Surrogate-model predictions for real and hypothetical materials (not simulated directly).

compound & space group & functional & estimated bandgap [eV] \\
\hline
Li$_{2}$ZrSeO$_{6}$ & R3, rhombohedral & ML-PBE0 & 5.07 \\
CsRb$_{7}$Sr$_{8}$I$_{24}$ & P-1, triclinic & ML-HSE06+D3 & 4.71 \\
LiMgCoAsSe4 & Pc & ML-evGW0 & 1.84 \\
Al2Ga2Ag6Te6S3 & P63/mmc & ML-HSE06 & 1.07 \\
Th$_{3}$HfO$_{8}$ & P2$_{1}$/c, monoclinic & ML-HSE06 & 5.94 \\
C$_{6}$H$_{3}$Cl$_{3}$O$_{2}$ & P2$_{1}$2$_{1}$2$_{1}$, orthorhombic & ML-HSE06 & 4.67 \\
H$_{41}$C$_{20}$Br$_{6}$N$_{6}$O$_{5}$ & Pnma, orthorhombic & ML-HSE06 & 1.05 \\
CsAu(IO$_{3}$)$_{4}$ & C2, monoclinic & ML-HSE06 & 3.71 \\
ordered Ga$_{1.5}$In$_{0.5}$N & P2$_{1}$/c, monoclinic & ML-HSE06 & 0.00 \\
Hf$_{3}$MoSi$_{4}$O$_{16}$ & Pmm2, orthorhombic & ML-HSE06 & 2.28 \\
Y8Ni8SbBi7 & F-43m & ML-HSE06 & 0.15 \\
Sr8Cd7ZnS16 & P-1 & ML-HSEsol & 2.99 \\